Machine-learning estimates for real and hypothetical materials (not simulated directly).

ML-DFT (r2SCAN) run on SrHfZr₂Sb₂ (I4mm) finished: plasma frequency = 3.05 eV
ML-DFT (r2SCAN) run on Ag₁₆Ga₇AlB₈S₃₂ (I4̄), (102) face finished: surface energy = 0.39 J/m2
ML-DFT (r2SCAN) run on Ag (P6₃/mmc), dilute La impurity finished: heat of solution from its element = -0.05 eV
ML-r2SCAN on a learned potential's paths run on V5Ge3 (P63/mcm), V migration by the vacancy mechanism, path: the easiest finished: migration barrier = 1.52 eV
ML-hybrid DFT (HSE06) run on Ca₂In₂Cu₂SnO₁₃ (Pbcn), (001) face, from the bulk band edges finished: ionization potential = 7.27 eV
ML-hybrid DFT (HSE06) run on NaY2Cr3H3O12 (P1), (110) surface, from the bulk band edges finished: ionization potential = 6.33 eV
ML-r2SCAN+rVV10 and PBEsol+U run on CrSiS₃ (R3̄) finished: electronic permittivity = 8.1
ML-DFT (r2SCAN) run on WMo₂Re (I4̄2m) finished: shear modulus = 134 GPa